We used a machine-learned model to estimate what the named method would give for every value below; these are not calculations or measurements. Some random noise has been added.

With exchange and correlation described by surrogate r2SCAN, the segregation energy (best interface site versus semiconductor bulk, negative values favour pile-up) for the Ta2Si/Si(001) interface with an interstitial Ti atom (remark: an idealized interface) is -1.8 eV.
Within surrogate r2SCAN, the dopant segregation energy for the Sc interstitial at an interface site in the Ta/Si(001) stack (remark: an idealized interface) comes to -2.1 eV.
The surrogate r2SCAN number for the segregation energy (minimum dopant energy over interface sites minus its energy within the semiconductor) of substitutional P on the Ge site at the plane of contact between CaSi and Ge(001) (remark: an idealized interface) is -1.5 eV.
With the surrogate r2SCAN functional, the dopant segregation energy (positive if the dopant prefers the semiconductor interior to every interface site) for one Pd atom in an interstitial position at the interface between RhGe and SiGe(110) (remark: an idealized interface) works out to -1.7 eV.
For an interstitial Ti atom sitting between the TaRu film and the Ge(001) surface (remark: an idealized interface), the best-site segregation energy at the surrogate r2SCAN level of theory is -2.3 eV.
